Estimated by a model fitted to DFT

ML-predicted HSE06 run on wurtzite GaN, complex of the Hf-on-Ga substitution and W at a site normally held by Ga at nearest-neighbour separation (remark: shallow levels aren't counted) finished: CBM-referenced depth of ε(+2/+1) = 0.78 eV
ML-predicted HSE06 hybrid DFT run on 3C-carborundum, complex of a vanadium atom occupying a carbon lattice site and an arsenic atom occupying a carbon lattice site (remark: shallow levels aren't counted) finished: trap depth Ec − Et (+1/+2) = 0.75 eV